| Crystal | Space group | Theory | Result |
|---|---|---|---|
| Cs2PtICl3 | Amm2 | ML-r²SCAN+rVV10 | heat of formation with spin-orbit effects included -1.5 eV/atom |
| Co5Pr2B2 | P63/mmc, No. 194 | ML-r2SCAN meta-GGA | C12 98 GPa |
| Ni20Co3Ga8Mn | P2/c, No. 13 | ML-r2SCAN meta-GGA | speed of longitudinal sound waves 5.8 km/s |
| V4Zr2Si3C3 | C2/c, No. 15 | ML-r2SCAN meta-GGA | interband ε_2 at 3 eV 14 |